PbCuSbTe (C2/m), (001) surface | ML-RPBE | E_ad of H using RPBE: 0.6 eV
rhombohedral RbLaSe2(10-11)/hexagonal MoSe2(0001) interface | ML-r²SCAN+rVV10 with HSE06 band edges | valence-band offset (RbLaSe2 minus MoSe2): 0.0 eV